Neural-network predictions.

1. B2 Rh3 Tm1 (space group P6/mmm): ML-r²SCAN G 118 GPa
2. Pd2 Te2 Zr1 (space group R-3m): ML-r²SCAN plasma energy 2.64 eV
3. Ca2N on ZnO(10-10): ML-r2SCAN with HSE06 band edges (remark: this method failed a lab check) Schottky barrier Φn -0.12 eV
4. AgHgF6 (space group P-1): ML-r²SCAN r2SCAN electronic dielectric constant 4.89
5. Zn4SnSb2 (space group I-42d): ML-r²SCAN plasma energy 1.84 eV
6. Ge2 Mo1 S7 (space group Pc): ML-r2SCAN+rVV10 E_f -0.43 eV/atom
7. Cr2 Si2 Tb1 (space group I4/mmm), (110) slab: ML-r²SCAN electron work function 3.78 eV
8. Ta6B4C5 (space group C2/m): ML-r²SCAN plasma energy 4.54 eV
9. Co1 Ni1 P2 Sr1 (space group I-4m2): ML-r²SCAN predicted Eg 0.00 eV
10. glassy Hf0.53Si0.23Al0.18Sr0.06O1.85: ML-r²SCAN (remark: a learned potential made the glass) predicted band gap including tail states 4.29 eV
11. Ag2 As1 Li1 Se4 (space group I-4): ML-r2SCAN+rVV10 mh 0.86 m0
12. Na1 O1 Yb3 (space group Amm2), (010) slab: ML-r²SCAN electron work function 2.73 eV
13. Nb3 O20 Ru7 (space group P2/c), neutral oxygen vacancy defect (Vac_O), under oxygen-rich conditions: ML-r²SCAN defect formation energy 3.63 eV
14. Ca1 N1 (space group Fm-3m), (100) slab: an ML model of the study of adsorption in HSE06 (starting from r2SCAN's structures) OH adsorption energy (HSE06) -0.39 eV
15. R-3m RbNdO2(0001) on R-3m RbTbS2(10-11): ML-r2SCAN+rVV10 (remark: this method failed a lab check) work of separation 0.44 J/m2
16. SiGe (87.5% Ge)–SiGe (25% Ge) heterointerface (substrate: Ge(110)): ML-HSE06 + SOC (remark: this method failed a lab check) hole barrier from Si0.125Ge0.875 into Si0.75Ge0.25 0.36 eV
17. glassy Y0.53Si0.47O1.735: ML-r2SCAN with HSE06's shift (remark: a learned potential made the glass; this method failed a lab check) predicted optical band gap (Tauc) 6.20 eV
18. amorphous Hf54Si35Sr11 oxynitride with 74% N: ML-r2SCAN+rVV10 (remark: a learned potential made the glass) mass density 7.16 g/cm^3
19. GaAsSb (68.75% Sb)–InAsP (87.5% P) heterointerface (substrate: InP(001)): ML-HSE06 + SOC (remark: this method failed a lab check) hole barrier from GaAs0.3125Sb0.6875 into InAs0.125P0.875 0.92 eV
20. Ca2 Cs1 Rb1 Sb2 (space group P4mm), (100) slab, from the bulk band edges: ML-r²SCAN ionization energy 3.19 eV
21. Cr1 F48 Sn8 Sr7 (space group I4/mmm): ML-r²SCAN predicted Eg 1.00 eV
22. Mg1 N2 Pb1 (space group Pna21), magnesium hopping between interstitial positions, ion charge: 2, path: the easiest: ML-r2SCAN on a learned potential's paths migration barrier 1.04 eV
23. stannite Cu2CdGeTe4, cobalt replacing copper (Co_Cu): ML-HSE06 (remark: further charges may be stable) (1+/0) donor level above the valence band 0.42 eV
24. olivine-type calcium orthogermanate: ML-HSE06 high-frequency dielectric constant ε∞ 2.87
25. Cs1 Ir1 O2 (space group R-3m): ML-HSE06 predicted Eg 2.64 eV
26. La3RhGa (space group C2/m): ML-r²SCAN plasma energy 2.28 eV
27. Cs3Ni(OH)S3·H2O (space group P-1): ML-r²SCAN high-frequency dielectric constant ε∞ 3.56
28. Cu3Au(111)/NaTaO3(001): ML-r2SCAN+rVV10 with HSE06 band edges Schottky barrier Φn 0.30 eV
29. bilayer of AlGeO3: ML-r2SCAN+rVV10 (remark: this method failed a lab check) work of separation 0.348 J/m2
30. Co2Ni (space group Cmcm): ML-PBEsol electrical resistivity at 300 K 2.34 μΩ cm
31. Cu1 S3 Zn2 (space group Imm2), (130) slab: ML-r2SCAN+rVV10 electron work function 5.96 eV
32. Ca1 N7 Sr5 Zr4 (space group I-4): ML-PBEsol electrical resistivity at 300 K 40.2 μΩ cm